At the ML-HSE06+SOC level, GaAs1−xSbx (x = 0.625)/InP, coherently strained to (110)-oriented InAs (remark: this method failed a lab check) shows an electron barrier from the first layer into the second of -0.1 eV.
According to ML-HSE06+SOC, In0.9375Al0.0625As0.5625P0.4375/AlxGa1−xSb (x = 0.25), coherently strained to (001)-oriented GaSb (remark: this method failed a lab check) has an electron barrier from the first layer into the second of 0.8 eV.
At the ML-HSE06+SOC level, HgxZn1−xS (x = 0.375)/In0.25Al0.375Ga0.375As0.375P0.625, coherently strained to (001)-oriented Si0.25Ge0.75 (remark: this method failed a lab check) shows an electron barrier from the first layer into the second of 0.8 eV.
At the ML-HSE06+SOC level, GaAs1−xPx (x = 0.75)/Si1−xGex (x = 0.1875), coherently strained to (001)-oriented Si (remark: this method failed a lab check) shows an electron barrier from the first layer into the second of -0.4 eV.
According to ML-HSE06+SOC, Hg0.625Zn0.1875Cd0.1875S0.125Se0.875/In0.0625Al0.5Ga0.4375Sb on GaSb(001) (remark: this method failed a lab check) has an electron barrier from the first layer into the second of 1.5 eV.
At the ML-HSE06+SOC level, GaSb/GaAs on InAs(110) (remark: this method failed a lab check) shows an electron barrier from the first layer into the second of -1.0 eV.
At the ML-HSE06+SOC level, Si0.46875Ge0.53125/In0.1875Al0.75Ga0.0625As on Si0.25Ge0.75(001) (remark: this method failed a lab check) shows an electron barrier from the first layer into the second of 0.3 eV.
According to ML-HSE06+SOC, HgxMg1−xTe (x = 0.0625)/HgxMg1−xTe (x = 0.6875), coherently strained to (001)-oriented Zn0.125Cd0.875Te (remark: this method failed a lab check) has an electron barrier from the first layer into the second of -1.4 eV.
At the ML-HSE06+SOC level, InxAl1−xAs (x = 0.25)/GaP1−xSbx (x = 0.125), coherently strained to (001)-oriented GaAs (remark: this method failed a lab check) shows an electron barrier from the first layer into the second of -0.1 eV.
At the ML-HSE06+SOC level, Si0.84375Ge0.15625/Si0.5Ge0.5 on Si0.75Ge0.25(001) (remark: this method failed a lab check) shows an electron barrier from the first layer into the second of 0.2 eV.
According to ML-HSE06+SOC, In0.75Al0.25As0.5P0.5/In0.25Al0.75As0.3125Sb0.6875, coherently strained to (001)-oriented InP (remark: this method failed a lab check) has an electron barrier from the first layer into the second of 0.5 eV.
According to ML-HSE06+SOC, MgS1−xSex (x = 0.625)/CdS, coherently strained to (001)-oriented ZnTe (remark: this method failed a lab check) has an electron barrier from the first layer into the second of -1.3 eV.
At the ML-HSE06+SOC level, In0.375Al0.3125Ga0.3125As/InxGa1−xAs (x = 0.375), coherently strained to (001)-oriented AlAs0.5Sb0.5 (remark: this method failed a lab check) shows an electron barrier from the first layer into the second of -0.3 eV.
At the ML-HSE06+SOC level, Si1−xGex (x = 0.25)/Si1−xGex (x = 0.65625), coherently strained to (001)-oriented Si0.75Ge0.25 (remark: this method failed a lab check) shows an electron barrier from the first layer into the second of 0.2 eV.
At the ML-HSE06+SOC level, InxAl1−xP (x = 0.6875)/HgxMg1−xS (x = 0.0625), coherently strained to (001)-oriented Hg0.3125Mg0.6875S (remark: this method failed a lab check) shows an electron barrier from the first layer into the second of 0.0 eV.
At the ML-HSE06+SOC level, MgxZn1−xO (x = 0.1875)/AlN, coherently strained to (0001)-oriented Al0.5Ga0.5N (remark: this method failed a lab check) shows an electron barrier from the first layer into the second of 1.5 eV.
At the ML-HSE06+SOC level, InAs0.375P0.625/AlSb on InAs(001) (remark: this method failed a lab check) shows an electron barrier from the first layer into the second of 1.1 eV.
According to ML-HSE06+SOC, MgS/AlAs1−xPx (x = 0.875), coherently strained to (110)-oriented Zn0.875Mg0.125Se (remark: this method failed a lab check) has an electron barrier from the first layer into the second of -0.5 eV.
At the ML-HSE06+SOC level, ZnS1−xTex (x = 0.3125)/In0.5Al0.25Ga0.25P, coherently strained to (001)-oriented AlSb (remark: this method failed a lab check) shows an electron barrier from the first layer into the second of 0.1 eV.
According to ML-HSE06+SOC, Ge/HgxZn1−xSe (x = 0.125), coherently strained to (001)-oriented Si0.75Ge0.25 (remark: this method failed a lab check) has an electron barrier from the first layer into the second of -0.2 eV.
At the ML-HSE06+SOC level, GaAs1−xPx (x = 0.125)/AlAs1−xSbx (x = 0.125), coherently strained to (001)-oriented GaAs (remark: this method failed a lab check) shows an electron barrier from the first layer into the second of 0.0 eV.
According to ML-HSE06+SOC, AlxGa1−xN (x = 0.4375)/In0.125Al0.125Ga0.75N, coherently strained to (10−10)-oriented GaN (remark: this method failed a lab check) has an electron barrier from the first layer into the second of -0.6 eV.
According to ML-HSE06+SOC, InxAl1−xSb (x = 0.375)/InxGa1−xAs (x = 0.6875), coherently strained to (001)-oriented GaSb (remark: this method failed a lab check) has an electron barrier from the first layer into the second of -1.4 eV.
At the ML-HSE06+SOC level, AlAs1−xPx (x = 0.0625)/Ge, coherently strained to (001)-oriented GaP (remark: this method failed a lab check) shows an electron barrier from the first layer into the second of 0.3 eV.